Machine-learning estimates, not calculations

{"compound": "HfO2", "space_group": "Pca21", "system": "Ti on Hf's site next to interstitial Li", "method": "ML-estimated hybrid DFT (HSE06)", "remark": "shallow levels aren't counted", "(+1/0) level relative to the valence band maximum [eV]": 3.44}
{"compound": "h-BN", "system": "pair made of a W dopant on a B site and a Se dopant on a N site", "method": "ML-hybrid DFT (HSE06)", "remark": "shallow levels aren't counted", "(0/−1) level relative to the valence band maximum [eV]": 5.26}
{"compound": "sapphire (Al2O3)", "system": "pair made of an O self-interstitial and an As dopant on an O site", "method": "ML-hybrid DFT (HSE06)", "remark": "shallow levels aren't counted", "(+3/+2) level relative to the valence band maximum [eV]": 1.91}
{"compound": "quartz (SiO2)", "space_group": "#154", "system": "pair made of a Ba dopant on a Si site and an As dopant on a Si site", "method": "ML-estimated hybrid DFT (HSE06)", "remark": "shallow levels aren't counted", "(+2/+1) level relative to the valence band maximum [eV]": 0.56}
{"compound": "ordered Hf0.5Zr0.5O2", "space_group": "#7", "system": "pair made of a Ti dopant on a Hf site and an As dopant on a Hf site, ordered alloy phase", "method": "estimated hybrid DFT (HSE06)", "remark": "shallow levels aren't counted", "(+3/+2) level relative to the valence band maximum [eV]": 0.42}
{"compound": "4H-SiC", "system": "pair made of a Si self-interstitial and a Bi dopant on a C site", "method": "ML-predicted hybrid DFT (HSE06)", "remark": "shallow levels aren't counted", "(0/−1) level relative to the valence band maximum [eV]": 2.51}
{"compound": "2H-MoS2", "space_group": "#194", "system": "pair made of a S self-interstitial and a Hf dopant on a Mo site", "method": "ML-estimated hybrid DFT (HSE06)", "remark": "shallow levels aren't counted", "(0/−2) level relative to the valence band maximum [eV]": 1.08}
{"compound": "GaN", "system": "pair made of a Sc dopant on a Ga site and a La dopant on a Ga site", "method": "surrogate hybrid DFT (HSE06)", "remark": "shallow levels aren't counted", "(+1/0) level relative to the valence band maximum [eV]": 0.23}
{"compound": "zinc-blende InP", "space_group": "F-43m", "system": "Ta on In's site next to interstitial Ni", "method": "ML-estimated hybrid DFT (HSE06)", "remark": "shallow levels aren't counted", "(+2/+1) level relative to the valence band maximum [eV]": 0.92}
{"compound": "zinc-blende ZnS", "space_group": "F-43m", "system": "C on S's site next to Si on Zn's site", "method": "surrogate hybrid DFT (HSE06)", "remark": "shallow levels aren't counted", "(+1/0) level relative to the valence band maximum [eV]": 0.68}
{"compound": "C", "space_group": "Fd-3m", "system": "Se on C's site next to Sn on C's site", "method": "ML-predicted hybrid DFT (HSE06)", "remark": "shallow levels aren't counted", "(+2/+1) level relative to the valence band maximum [eV]": 2.3}
{"compound": "AlN", "system": "pair made of a N self-interstitial and a C dopant on an Al site", "method": "surrogate hybrid DFT (HSE06)", "remark": "shallow levels aren't counted", "(+2/+1) level relative to the valence band maximum [eV]": 1.25}
{"compound": "sinoite (Si2N2O)", "system": "pair made of a Sr dopant on a Si site and a F dopant on a N site", "method": "ML-hybrid DFT (HSE06)", "remark": "shallow levels aren't counted", "(+1/0) level relative to the valence band maximum [eV]": 1.54}
{"compound": "β-Ga2O3", "space_group": "C2/m", "system": "N on O's site next to Sn on Ga's site", "method": "surrogate hybrid DFT (HSE06)", "remark": "shallow levels aren't counted", "(+2/+1) level relative to the valence band maximum [eV]": 1.1}
{"compound": "cubic Sc2O3", "space_group": "#206", "system": "pair made of a H interstitial and a Hf dopant on a Sc site", "method": "ML-predicted hybrid DFT (HSE06)", "remark": "shallow levels aren't counted", "(−1/−2) level relative to the valence band maximum [eV]": 5.55}
{"compound": "Ge", "system": "pair made of a substitutional Te impurity and a substitutional P impurity", "method": "ML-hybrid DFT (HSE06)", "remark": "shallow levels aren't counted", "(+2/+1) level relative to the valence band maximum [eV]": 0.15}